Machine-learning estimates for known or invented materials (not simulated directly)

When cubic Laves phase terbium dialuminide is calculated with ML-r2SCAN meta-GGA, the imaginary part of the interband dielectric function at 3 eV is 16.
We ran ML-r2SCAN meta-GGA on Si2ZrIn (P-1) and found that its imaginary part of the interband dielectric function at 3 eV is 22.
We ran ML-r2SCAN meta-GGA on MgPd2Zr2 (Cmcm) and found that its imaginary part of the interband dielectric function at 3 eV is 11.
When Ag4GePdSe6 (P-3m1) is calculated with ML-r2SCAN+rVV10, the imaginary part of the interband dielectric function at 3 eV is 9.
When Ir3Ta2Mg2 (R-3m) is calculated with ML-r2SCAN meta-GGA, the imaginary part of the interband dielectric function at 3 eV is 14.
When ZnLa6C2 (Pccm) is calculated with ML-r2SCAN+rVV10, the imaginary part of the interband dielectric function at 3 eV is 9.
When Fe3SnPd2 (P6/mmm) is calculated with ML-r2SCAN meta-GGA, the imaginary part of the interband dielectric function at 3 eV is 12.
We ran ML-r2SCAN meta-GGA on Ca15Ru2La2 (R-3m) and found that its imaginary part of the interband dielectric function at 3 eV is 3.9.
When Hg2CoIn11La6Sr3 (Pmma) is calculated with ML-r2SCAN meta-GGA, the imaginary part of the interband dielectric function at 3 eV is 12.
When Ru2VCaC (P4/mmm) is calculated with ML-r2SCAN meta-GGA, the imaginary part of the interband dielectric function at 3 eV is 16.
When Ir2Ni10AlScLu2 (P-3) is calculated with ML-r2SCAN meta-GGA, the imaginary part of the interband dielectric function at 3 eV is 13.
We ran ML-r2SCAN meta-GGA on Ba3Rh2Pd4 (C2/m) and found that its imaginary part of the interband dielectric function at 3 eV is 12.
We ran ML-r2SCAN meta-GGA on SrLa3YZnGe4Ir2 (Immm) and found that its imaginary part of the interband dielectric function at 3 eV is 12.
We ran ML-r2SCAN meta-GGA on LiRu5Ta2 (Pbam) and found that its imaginary part of the interband dielectric function at 3 eV is 29.
When NiSr2Ba (Pnna) is calculated with ML-r2SCAN meta-GGA, the imaginary part of the interband dielectric function at 3 eV is 5.0.
We ran ML-r2SCAN meta-GGA on Ca2Pt2AlSn3 (Cm) and found that its imaginary part of the interband dielectric function at 3 eV is 14.